Properties predicted by machine learning for real and hypothetical materials (not simulated directly).

## TbPtGe2 [Immm]
ML-r²SCAN results
plasma energy: 3.39 eV